1. dibarium trisilicate (P2₁), fluorine at the oxygen position, at the allowed chemical potentials that minimize its formation energy: ML-r2SCAN with HSE06 band edges (remark: further charges may be stable) midgap formation energy 0.48 eV
2. SrZn₂As₂O₈ (P2₁/c), magnesium at the strontium position, at the allowed chemical potentials that minimize its formation energy: ML-r2SCAN with HSE06 band edges (remark: further charges may be stable) midgap formation energy 1.38 eV
3. Rb2TlAlO4 (I-4), Tl vacancy, in the growth that favours it most: ML-r2SCAN with HSE06 band edges (remark: further charges may be stable) midgap formation energy 3.78 eV
4. Sn2S5 (Pca21), Ba on Sn's site: an ML model of the study of a defect (r2SCAN+rVV10, against HSE06's band edges) (remark: further charges may be stable) defect formation energy at mid-gap under the most favorable growth conditions 1.58 eV